Predictions of a model fitted to DFT for possibly hypothetical materials.

Q: What does ML-DFT-r2SCAN give for YTi12Al12Fe3Ru9 (Amm2)?
A: The rigidity modulus is 93 GPa.

Q: What does ML-DFT-r2SCAN give for La3Ni2 intermetallic (C2/m)?
A: The rigidity modulus is 11.5 GPa.

Q: What does ML-DFT-r2SCAN give for C12H13N3O (P-1)?
A: The rigidity modulus is 5.2 GPa.

Task: estimate the ML-r²SCAN+rVV10 result for Cs6K3GaAs4 (cesium potassium gallium arsenide) (P6_3/mmc).
Answer: rigidity modulus 8.6 GPa

Task: estimate the ML-r²SCAN+rVV10 result for NaPu3Sc2NCl10 (Pc).
Answer: rigidity modulus 16.6 GPa

Q: What does ML-r²SCAN+rVV10 give for K2PbZrTe4 (potassium lead zirconium telluride) (P2/m)?
A: The rigidity modulus is 17.9 GPa.

Q: What does ML-DFT-r2SCAN give for SrP8 (strontium phosphide) (P-1)?
A: The rigidity modulus is 28.5 GPa.

Task: estimate the ML-DFT-r2SCAN result for BaMg2AgTl (I4mm).
Answer: rigidity modulus 14.2 GPa

Q: What does ML-DFT-r2SCAN give for NaHfTl3SnPd4 (P6_3/mmc)?
A: The rigidity modulus is 21.3 GPa.

Task: estimate the ML-DFT-r2SCAN result for Y3Mg9Pd2 intermetallic (Immm).
Answer: rigidity modulus 23.1 GPa

Task: estimate the ML-DFT-r2SCAN result for Co2Zn2B (P4/mbm).
Answer: rigidity modulus 79 GPa

Q: What does ML-r²SCAN+rVV10 give for CrSeTe2 (R-3m)?
A: The rigidity modulus is 14.5 GPa.

Task: estimate the ML-DFT-r2SCAN result for Mg2HgS3 (magnesium mercury sulfide) (Fdd2).
Answer: rigidity modulus 18.9 GPa

Task: estimate the ML-DFT-r2SCAN result for La3Sc2V4Pd3Pt4 (R3m).
Answer: rigidity modulus 40.9 GPa

Task: estimate the ML-DFT-r2SCAN result for TaTcGa3 intermetallic (P2_1/c).
Answer: rigidity modulus 72 GPa

Task: estimate the ML-DFT-r2SCAN result for BaLaPt2Si6 (P4mm).
Answer: rigidity modulus 61 GPa